ML estimates for materials that may not exist (not calculations)

We ran ML-r2SCAN on intermetallic TiTa3Li4 (P4/mmm) and found that its reflectance at 633 nm is 59.5 %.
We ran ML-r2SCAN on Sc4ZnSe3 (scandium zinc selenide) (I4/mmm) and found that its reflectance at 633 nm is 43.3 %.
We ran ML-r2SCAN on intermetallic Sr2Pd4AuGa3 (P-4m2) and found that its reflectance at 633 nm is 66.3 %.
When HfNb4Mo5 (P4/mmm) is calculated with ML-r2SCAN, the reflectance at 633 nm is 57.5 %.
We ran ML-r2SCAN on intermetallic ZrTi2Rh2Zn3 (Amm2) and found that its reflectance at 633 nm is 57.3 %.
We ran ML-r2SCAN on intermetallic WCo7 (P-6m2) and found that its reflectance at 633 nm is 65.3 %.
We ran ML-r2SCAN on NiSeAs (Pmn21) and found that its reflectance at 633 nm is 49.4 %.
We ran ML-r²SCAN+rVV10 on NaGe2Bi2 (R-3m) and found that its reflectance at 633 nm is 44.4 %.